BaAu2Bi2 [P4/nmm], (100) surface by ML-r2SCAN+rVV10 → surface formation energy 0.60 J/m²
monoclinic CoFeSi2 [P2_1], (10-1) slab by ML-r2SCAN → surface formation energy 2.24 J/m²
triclinic RhNiF4 [P-1], (11-1) slab by ML-r2SCAN+U+rVV10 → surface formation energy 0.95 J/m²
Bi4Ti4O13Se [I-4], (110) surface by ML-r2SCAN → surface formation energy 0.72 J/m²
Cs2Zn(N3)4 [Pca21], (110) surface by ML-r2SCAN → surface formation energy 0.15 J/m²
orthorhombic Mg2SbN3 [Cmc2_1], (310) slab by ML-r2SCAN → surface formation energy 1.62 J/m²
LaNiSb2 [Cmcm], (001) surface by ML-r2SCAN → surface formation energy 0.73 J/m²
WMo2Ru5 [Fmm2], (100) surface by ML-r2SCAN → surface formation energy 2.74 J/m²
triclinic ZnCo8 [P1], (100) slab by ML-r2SCAN → surface formation energy 2.27 J/m²
cubic Bi6Ba4O12Te [I-43m], (100) slab by ML-r2SCAN → surface formation energy 0.47 J/m²
trigonal In6IrAlBi [P-31c], (0001) slab by ML-r2SCAN → surface formation energy 0.42 J/m²
trigonal RuFe3V4N [P-3m1], (01-12) slab by ML-r2SCAN → surface formation energy 2.57 J/m²
orthorhombic SnLi2K2Te4 [Fmm2], (100) slab by ML-r2SCAN+rVV10 → surface formation energy 0.31 J/m²
monoclinic CoSrRbN2 [C2/m], (20-1) slab by ML-r2SCAN → surface formation energy 0.33 J/m²
cubic Pb6PdLa2 [Fm-3m], (331) slab by ML-r2SCAN → surface formation energy 0.52 J/m²
scheelite CeGeO4, (101) slab by ML-r2SCAN → surface formation energy 1.13 J/m²
CoAlB4 [Pbam], (110) surface by ML-r2SCAN → surface formation energy 1.90 J/m²
triclinic BaCuSi2SnP5 [P1], (001) slab by ML-r2SCAN+rVV10 → surface formation energy 0.77 J/m²
LaAuO2 [P2/c], (010) surface by ML-r2SCAN → surface formation energy 0.69 J/m²
cubic ordered Ta0.5Nb0.5W [Fm-3m], (111) slab by ML-r2SCAN → surface formation energy 3.39 J/m²
spinel Sc2CdSe4, (310) slab by ML-r2SCAN+rVV10 → surface formation energy 0.76 J/m²
orthorhombic CoLaAs2 [Cmmm], (010) slab by ML-r2SCAN → surface formation energy 0.93 J/m²
La5RhAu2 [Pbam], (110) surface by ML-r2SCAN → surface formation energy 0.80 J/m²
orthorhombic TiPtCuSe2 [Cmc2_1], (010) slab by ML-r2SCAN → surface formation energy 0.26 J/m²